Compound & Method & Electron barrier [eV] \\
\hline
TiN (001) bonded to Hf-terminated orthorhombic perovskite-structured SrHfO$_{3}$ (101) & ML-r2SCAN+rVV10 with HSE06 band edges & 1.62 \\
Zr (0001) bonded to rutile-structured MgF$_{2}$ (110) & ML-r2SCAN+rVV10 with HSE06 band edges & 2.34 \\
Sn(100) on BN(110) (zinc blende structure) & ML-r2SCAN+rVV10 with HSE06 band edges & 2.29 \\
Cr (110) bonded to Si$_{3}$N$_{4}$ (10$\bar{1}$0) (β-silicon nitride type) & ML-r2SCAN+rVV10 with HSE06 band edges & 3.24 \\
Ir (001) bonded to Sn-terminated orthorhombic perovskite-structured SrSnO$_{3}$ (010) & ML-r2SCAN+rVV10 with HSE06 band edges & 1.37 \\
Sb (0001) bonded to X1 oxyorthosilicate-structured La$_{2}$SiO$_{5}$ ($\bar{1}$01) & ML-r2SCAN+rVV10 with HSE06 band edges & 3.51 \\
Cd (0001) bonded to wurtzite-structured AlN (11$\bar{2}$0) & ML-r2SCAN+rVV10 with HSE06 band edges & 2.71 \\
Ti (0001) bonded to fluorite-structured PbF$_{2}$ (111) & ML-r2SCAN+rVV10 with HSE06 band edges & 2.06 \\
Ce (001) bonded to ZrO$_{2}$ (100) (polar orthorhombic hafnia type) & ML-r2SCAN+rVV10 with HSE06 band edges & 0.98 \\
Ba (110) bonded to Ga$_{2}$O$_{3}$ (010) (β-gallia type) & ML-r2SCAN+rVV10 with HSE06 band edges & 0.36 \\
Mo (110) bonded to rutile-structured ZnF$_{2}$ (100) & ML-r2SCAN+rVV10 with HSE06 band edges & 1.54 \\
Pd (111) bonded to Hf-terminated orthorhombic perovskite-structured SrHfO$_{3}$ (101) & ML-r2SCAN+rVV10 with HSE06 band edges & 3.32 \\
Ag (001) bonded to rock salt-structured LiCl (110) & ML-r2SCAN+rVV10 with HSE06 band edges & 3.73 \\
V(110) on ZnO(11−20) (wurtzite structure) & ML-r2SCAN+rVV10 with HSE06 band edges & -0.31 \\
Rh (001) bonded to orthorhombic perovskite-structured LaInO$_{3}$ (010) & ML-r2SCAN+rVV10 with HSE06 band edges & 2.07 \\
Co (0001) bonded to Si$_{3}$N$_{4}$ (10$\bar{1}$0) (β-silicon nitride type) & ML-r2SCAN+rVV10 with HSE06 band edges & 3.60 \\